copper containing dissolved technetium at 700 kelvin by ML-r2SCAN -> free energy of grain boundary segregation -0.30 eV
cobalt containing dissolved indium at 450 kelvin by ML-r2SCAN -> free energy of grain boundary segregation -0.68 eV